Estimates for ideal, clean interfaces

Within estimated r2SCAN+rVV10, cubic TmTl(111) deposited on hexagonal BaAgP(0001) (remark: this method failed a lab check: work of separation) is found to have a work of separation of 1.32 J/m².

Within estimated r2SCAN+rVV10, cubic ScPt₃(111) deposited on cubic LaMg₂(111) is found to have a work of separation of 3.3 J/m².

Within estimated r2SCAN+rVV10, I4/mcm TiSb2(112) on P63/mmc Ti2AlC(0001) is found to have a work of separation of 3.37 J/m².

tetragonal CuAu(110) deposited on monoclinic TiO(201) was studied in estimated r2SCAN+rVV10, where its work of separation equals 2.48 J/m².

Cmc21 Sr2Nb2O7(010) on Pm-3m CsPbBr3(100) was studied in estimated r2SCAN+rVV10, where its work of separation equals 0.48 J/m².

cubic Pt(110) deposited on rhombohedral RbTbSe₂(10-14) was studied in estimated r2SCAN+rVV10 (remark: this method failed a lab check: work of separation), where its work of separation equals 1.6 J/m².

hexagonal Zr(0001) deposited on hexagonal AuSn(10-10) was studied in estimated r2SCAN+rVV10, where its work of separation equals 2.87 J/m².

Within estimated r2SCAN+rVV10, tetragonal MoO₂(001) deposited on cubic BaS(100) (remark: this method failed a lab check: work of separation) is found to have a work of separation of 0.9 J/m².

rhombohedral NaNO₃(0001) deposited on rhombohedral CaPdF₆(01-12) was studied in estimated r2SCAN+rVV10, where its work of separation equals 0.52 J/m².

Al(001) on Hf-ended HfB2(0001) (aluminium diboride structure) was studied in estimated r2SCAN+rVV10 (remark: this method has passed no lab check, and failed one on pairs that react), where its work of separation equals 4.04 J/m².

Within estimated r2SCAN+rVV10, rhombohedral RbLuS₂(10-14) deposited on trigonal GaPO₄(10-10) is found to have a work of separation of 0.81 J/m².

Within estimated r2SCAN+rVV10, trigonal Ni₂In₃(0001) deposited on cubic PdAs₂(111) is found to have a work of separation of 2.22 J/m².

orthorhombic ZnAs(010) deposited on rhombohedral SrCN₂(01-12) was studied in estimated r2SCAN+rVV10, where its work of separation equals 0.63 J/m².

Within estimated r2SCAN+rVV10, tetragonal W₅Si₃(101) deposited on monoclinic SnNb₂O₆(100) (remark: this method failed a lab check: work of separation) is found to have a work of separation of 2.02 J/m².

Within estimated r2SCAN+rVV10, hexagonal ScB₂(11-20) deposited on tetragonal Ni₂B(211) is found to have a work of separation of 4.32 J/m².

Within estimated r2SCAN+rVV10, I4/m Hf5Te4(100) on Im-3m V(110) is found to have a work of separation of 2.08 J/m².